1. Nd2MgSiO6 (P21/c), F-for-O substitution (F_O): an ML model of the study of a defect (r2SCAN, against HSE06's band edges) (remark: further charges may be stable) defect's formation energy in mid-gap, under the growth that favours it -0.22 eV
2. Zn2SiO4 (Imma), Zn interstitial (Zn_i), in the growth that favours it most: ML-r2SCAN with HSE06 band edges (remark: further charges may be stable) formation energy with Fermi level in mid gap 2.31 eV
3. Sr2Bi2O5 (P21/m), Pd on Bi's site, in the growth that favours it most: ML-r2SCAN with HSE06 band edges (remark: further charges may be stable) formation energy with Fermi level in mid gap 1.64 eV
4. MgHfP2 (I-42d), Hf vacancy (V_Hf), in the growth that favours it most: ML-r2SCAN with HSE06 band edges (remark: further charges may be stable) formation energy with Fermi level in mid gap 3.34 eV